A fitted model's guesses for possibly hypothetical materials (not simulated directly).

According to ML-r2SCAN meta-GGA, the (201) surface of Zn2O(NO3)2 [Pa-3] has a surface energy of 0.25 J/m².
According to ML-r²SCAN+rVV10, hexagonal AlN(101̄0) on cubic AuZn(100) (remark: this method failed a lab check) has a work of separation of 2.13 J/m².
According to ML-r²SCAN+rVV10 with HSE06 band edges, monolayer HfS2 on Tl(0001) (remark: this method failed a lab check) has an electron barrier of 0.23 eV.
At the ML-r²SCAN+rVV10 level, Pm-3m SrMg(110) on Pnma SrCaGe(101) (remark: this method failed a lab check) shows a work of separation of 1.03 J/m².
According to ML-r²SCAN with HSE06 band edges, a Li_Mg center in Mg₂ZnO₃ [P3̄m1, no. 164] (growth conditions most conducive to defect formation) (remark: further charges may be stable) has a formation energy with Fermi level in mid gap of -0.44 eV.
At the ML-r2SCAN meta-GGA level, Sr14CoAg7Ge22 [Pnnm] shows an estimated band gap of 0.00 eV.
At the ML-r2SCAN meta-GGA level, NbPd₂In [Pmmn, no. 59] shows a shear modulus of 42.8 GPa.
At the ML-r²SCAN+U level, NiTi11O24 [Pmma] shows a hole mass of 2.39 m_e.
According to ML-r²SCAN+rVV10, glassy 49La₂O₃·27Al₂O₃·24Ta₂O₅ (remark: a learned potential made the glass) has a formation energy of -3.49 eV/atom.
At the ML-r2SCAN meta-GGA level, Eu/diamond(001) shows an interface energy of 3.05 J/m².
According to ML-r²SCAN+rVV10 with HSE06 band edges, hexagonal PbI₂(0001) [4H polytype] on a tetragonal Ba₄Sb₂O(001) substrate, fit 2 has a valence offset (film less substrate) of -2.52 eV.
At the ML-r2SCAN meta-GGA level, a-SiO₂/a-HfO₂ (oxide layer: 50% Mo + 50% Sc) (remark: a learned potential made the glass; this method failed a lab check; the HfO2 is largely crystalline) shows a threshold shift of -0.162 V.
According to ML-r²SCAN+rVV10, amorphous Si78Ni22 oxynitride with 50% N (remark: a learned potential made the glass) has a formation energy of -1.77 eV/atom.
At the ML-r²SCAN+rVV10 level, Ho₂SnI₂(0001) [P3̄m1, no. 164] (remark: 4f levels left out) shows an ionization potential of 4.20 eV.
According to ML-r2SCAN meta-GGA, BaNi₅Ga₃ [P6₃/mmc, no. 194] has a shear modulus of 41.2 GPa.
According to ML-r2SCAN meta-GGA, Bi₂CO [P4̄m2, no. 115] has an estimated band gap of 0.00 eV.